# A fitted model's guesses for possibly hypothetical materials

Calculations on Fe(110) bonded to Al-ended γ-LiAlO2-structured LiAlO2(101) with ML-r2SCAN+rVV10 with HSE06 band edges yield an electron barrier of 3.0 eV.
With an ML model of the study of adsorption in HSE06 (starting from r2SCAN+rVV10's structures), we obtain for the (001) surface of Zn2Ni8SnSb3 (P4/mmm) an adsorption energy of CO by HSE06 of -0.7 eV.
Calculations on the hexagonal Sr2Ni12Si7 (10-10) surface (P-6) with ML-RPBE yield an adsorption energy of S by RPBE of -2.0 eV.
With ML-DFT (r2SCAN), we obtain for the CuSe2/Ge(110) metal-semiconductor junction an interface energy of 0.2 J/m².
With ML-DFT (r2SCAN), we obtain for C in Ir at 700 K a free energy of segregation to grain boundaries of -1.2 eV.
Calculations on a substitutional lithium impurity at the calcium site in orthorhombic CaGeN2 (Pna21) with ML-r2SCAN with HSE06 band edges (remark: further charges may be stable) yield a transition level above valence band (0/-1) of 0.7 eV.
Calculations on the hexagonal Co(0001)/tetragonal Cu2CdSiTe4(001) contact with ML-r2SCAN+rVV10 with HSE06 band edges (remark: this method failed a lab check) yield an electron barrier of 0.6 eV.
With ML-r2SCAN with HSE06's shift, we obtain for a-Si20Se80 (remark: a learned potential made the glass; this method failed a lab check) a predicted Tauc gap of 1.8 eV.
With ML-PBE0, we obtain for monoclinic Ho2Ge2O7 (C2/m) a static dielectric constant of 10.
With ML-r2SCAN with HSE06 band edges, we obtain for a substitutional aluminum impurity at the tin site in tetragonal Cu2ZnSnS4 (I-42m) (remark: further charges may be stable) a transition level above valence band (0/-1) of 0.1 eV.
With ML-r2SCAN+rVV10, we obtain for amorphous 32.5Ta2O5-60.9PbO-6.6ZrO2 (mol%) (remark: a learned potential made the glass) a density of 8.0 g/cm³.
With an ML model of a learned potential, we obtain for a-As22Se78 a density of 4.2 g/cm³.
With ML-DFT (r2SCAN), we obtain for triclinic FrLaTa2O7 (P-1) a hole mass of 5 m_e.
Calculations on Na3CuIn2Te4 (Pmn21) with ML-DFT (r2SCAN) yield an electronic permittivity by r2SCAN of 8.
Calculations on tetragonal CuNi2Pt3Au6 (P4/mmm) with ML-hybrid DFT (HSE06) yield a predicted band gap of 0.0 eV.
Calculations on Ti2CCl2/1L MoSe2 with ML-r2SCAN+rVV10 yield a unrelaxed work of separation of 0.3 J/m².
With ML-DFT (r2SCAN), we obtain for CaBe2(PO4)2 (P-1) an electronic permittivity of 2.7.
With ML-r2SCAN+rVV10, we obtain for Ba3CaS4 (Im-3m) a bulk modulus of 49 GPa.
Calculations on the (100) surface of Ag2CdGeTe2S2 (P21) (from the bulk band edges) with ML-r2SCAN+rVV10 yield an ionization potential of 5.2 eV.
With ML-DFT (r2SCAN), we obtain for orthorhombic CsKGa2Sb2 (Pbcm) a predicted band gap of 0.7 eV.
With ML-DFT (r2SCAN), we obtain for SiO2/HfO2 (amorphous, oxide dipole layer with V/Pa = 50/50, V + Pa dose: 3.6×10¹⁴ atoms/cm²) (remark: a learned potential made the glass; this method failed a lab check; the HfO2 is largely crystalline) a threshold shift of -0.26 V.
Calculations on the monoclinic Bi2Ge4Te5Se2 (110) surface (Cm) with ML-r2SCAN+D4 yield an ionization potential of 5.0 eV.
With ML-DFT (r2SCAN), we obtain for the interface between largely disordered Y and a-Al2O3 (remark: a learned potential made the glass) a unrelaxed work of separation of 4.6 J/m².
Calculations on Ir(001) bonded to wolframite-structured MgWO4(−111) with ML-r2SCAN+rVV10 with HSE06 band edges yield an electron barrier of 1.3 eV.